ML-r2SCAN predicts that rhombohedral CaZnO2 (space group #160) has a hole mass of 2.29 m_e. ML-r2SCAN+rVV10 predicts that monoclinic C11H11Br2N2S (space group #11) has a hole mass of 6.1 m_e. ML-r2SCAN predicts that monoclinic Si2O(BO3)2 (space group #5) has a hole mass of 6.6 m_e. ML-r2SCAN gives monoclinic CdAl2Se2S2 (space group #5) a hole mass of 1.45 m_e.